| crystal | symmetry | case | theory | remark | result |
|---|---|---|---|---|---|
| Fe8GaGe (iron gallium germanide) | #83 | (100) facet | ML-DFT-r2SCAN | - | work function φ 4.29 eV |
| Ra2SnO4 | I4/mmm | - | ML-DFT-r2SCAN | - | m_h 2.52 m0 |
| Bi2Ag4O5 (bismuth silver oxide) | #52 | (010) facet | ML-DFT-r2SCAN | - | specific surface energy 0.44 J/m2 |
| non-crystalline CoAlHfB (atomic ratio Co:Al:Hf:B = 75:19:3:3) | - | - | ML-DFT-r2SCAN | a learned potential made the glass | density (d) 7.91 g/cm3 |
| Cu8Si3GeTe12 | Imm2 | - | ML-r²SCAN, quasi-harmonic to first order | - | mean linear thermal expansion coefficient at room temperature from r2SCAN 10.1 ppm/°C |
| glassy B–Si–Ba–O (17.3 at.% B, 12.9 at.% Si, 9 at.% Ba and 60.8 at.% O) | - | - | ML-r²SCAN+rVV10 | a learned potential made the glass | Young modulus 44.3 GPa |
| Ni3Ga/Al2O3 interface | - | - | ML-DFT-r2SCAN | a learned potential made the glass | work per unit area to separate the interface without relaxation 1.14 J/m2 |
| GaP1−xSbx (x = 0.9375)/In0.8125Ga0.1875As0.75P0.25 on InAs(001) | - | - | ML-HSE06 with spin–orbit coupling | this method failed a lab check | ΔE_c (In0.8125Ga0.1875As0.75P0.25 relative to GaP0.0625Sb0.9375) -0.72 eV |
| glassy FeBP (atomic ratio Fe:B:P = 23:68:9) | - | - | ML-DFT-r2SCAN | a learned potential made the glass | ΔE_form 0.07 eV atom⁻¹ |
| Pd2B on InGaAs2(001) | - | - | ML-r²SCAN with HSE06 band edges | this method failed a lab check | electron barrier height 0.02 eV |
| BaAgCrSe3 (barium silver chromium selenide) | #11 | (001) facet | ML-DFT-r2SCAN | - | specific surface energy 0.50 J/m2 |
| InAlP2(001)/Fe interface | - | - | ML-DFT-r2SCAN | - | specific interface energy γ_i 2.96 J/m2 |